Ba2O6PdPu (space group R-3) by ML-r2SCAN+U -> bulk modulus 136 GPa
Pd8Sb2Tl (space group C2/m) by ML-r2SCAN -> estimated band gap 0.00 eV
CoO6WZn2 (space group R3) by ML-r2SCAN+U -> hole mass 4.8 m_e
SrSn3Se2S2 (space group Pm) by ML-r2SCAN+rVV10 -> bulk modulus 37.9 GPa